# Machine-learning estimates for known or invented materials

Calculations on Ca4CePbSe8 (P-1, no. 2) (300 K) with ML-r2SCAN+rVV10 yield a lattice thermal conductivity without isotope scattering of 1.66 W m⁻¹ K⁻¹.
With ML-r²SCAN, we obtain for Sr4BiTaO8 (Cmmm) (at 300 K) a lattice thermal conductivity without isotope scattering of 1.94 W m⁻¹ K⁻¹.
With ML-r2SCAN+rVV10, we obtain for Rb3Tb2DyTe6 (C2/m, no. 12) (temperature: 300) a direction-averaged phonon thermal conductivity of the isotopically pure crystal at 300 K from the Boltzmann transport equation with r2SCAN of 1.86 W m⁻¹ K⁻¹.
Calculations on GaCrO2 (Pna21, no. 33) (300 K) with ML-r²SCAN yield a lattice thermal conductivity without isotope scattering of 8.5 W m⁻¹ K⁻¹.